Properties predicted by machine learning for materials that may not exist

Calculations on amorphous Fe52Y24Mo13Ta11 with ML-r2SCAN (remark: a learned potential made the glass) yield a formation energy of 0.23 eV atom⁻¹.
Calculations on amorphous In51Ga28S11Si10 oxide with ML-r²SCAN+rVV10 (remark: a learned potential made the glass) yield a formation energy of -2.04 eV atom⁻¹.
Calculations on amorphous 84Al2O3·16B2O3 with ML-r²SCAN+rVV10 (remark: a learned potential made the glass) yield a formation energy of -3.11 eV atom⁻¹.
Calculations on amorphous Zr5Si86H9 (2.023 g/cc) with ML-r²SCAN+rVV10 (remark: a learned potential made the glass) yield a formation energy of 0.20 eV atom⁻¹.
Calculations on amorphous Ta62Bi38 oxide with ML-r²SCAN+rVV10 (remark: a learned potential made the glass) yield a formation energy of -2.53 eV atom⁻¹.
With ML-r²SCAN+rVV10, we obtain for amorphous Ge36As41Te23 (remark: a learned potential made the glass) a formation energy of 0.10 eV atom⁻¹.
With ML-r²SCAN+rVV10, we obtain for amorphous Si0.52B0.48O0.542N0.812 (remark: a learned potential made the glass) a formation energy of -1.61 eV atom⁻¹.
With ML-r2SCAN, we obtain for amorphous Cu70Si19Nb11 (remark: a learned potential made the glass) a formation energy of -0.04 eV atom⁻¹.
Calculations on amorphous B59N41 (2.795 g/cc) with ML-r²SCAN+rVV10 (remark: a learned potential made the glass) yield a formation energy of -0.68 eV atom⁻¹.
With ML-r²SCAN+rVV10, we obtain for amorphous 55.5HfO2·15.6La2O3·28.9SrO (remark: a learned potential made the glass) a formation energy of -3.64 eV atom⁻¹.
With ML-r²SCAN+rVV10, we obtain for amorphous Si0.83La0.1Al0.07O0.23N1.123 (remark: a learned potential made the glass) a formation energy of -1.47 eV atom⁻¹.
Calculations on amorphous Ge13As43Sb8Te36 with ML-r²SCAN+rVV10 (remark: a learned potential made the glass) yield a formation energy of 0.09 eV atom⁻¹.
With ML-r²SCAN+rVV10, we obtain for amorphous B66Si34 oxide (remark: a learned potential made the glass) a formation energy of -2.68 eV atom⁻¹.
With ML-r²SCAN+rVV10, we obtain for amorphous Ge16Si19Se27S38 (remark: a learned potential made the glass) a formation energy of -0.41 eV atom⁻¹.
With ML-r²SCAN+rVV10, we obtain for amorphous Si72H28 (at.%, 2.841 g/cc) (remark: a learned potential made the glass) a formation energy of 0.29 eV atom⁻¹.
Calculations on amorphous Fe87Zr9W4 with ML-r2SCAN (remark: a learned potential made the glass) yield a formation energy of 0.13 eV atom⁻¹.
Calculations on amorphous 35.1In2O3·48.6SnO2·16.2ZrO2 with ML-r²SCAN+rVV10 (remark: a learned potential made the glass) yield a formation energy of -2.02 eV atom⁻¹.
With ML-r²SCAN+rVV10, we obtain for amorphous Mo14N62Te24 (1.925 g/cc) (remark: a learned potential made the glass) a formation energy of 0.11 eV atom⁻¹.
Calculations on amorphous Si0.89Al0.11O0.686N0.839 with ML-r²SCAN+rVV10 (remark: a learned potential made the glass) yield a formation energy of -1.84 eV atom⁻¹.
With ML-r²SCAN+rVV10, we obtain for amorphous 54.3MgO·15.6Al2O3·30.1SiO2 (remark: a learned potential made the glass) a formation energy of -3.05 eV atom⁻¹.
Calculations on amorphous 88.9TiO2·6.7Nb2O5·4.4Y2O3 with ML-r²SCAN+rVV10 (remark: a learned potential made the glass) yield a formation energy of -3.30 eV atom⁻¹.
With ML-r²SCAN+rVV10, we obtain for amorphous As29Te55Se16 (remark: a learned potential made the glass) a formation energy of 0.09 eV atom⁻¹.
With ML-r²SCAN+rVV10, we obtain for amorphous Mg0.6Ba0.4O0.479N0.347 (remark: a learned potential made the glass) a formation energy of -1.82 eV atom⁻¹.
With ML-r2SCAN, we obtain for amorphous Ni70Al10B17Si3 (remark: a learned potential made the glass) a formation energy of -0.23 eV atom⁻¹.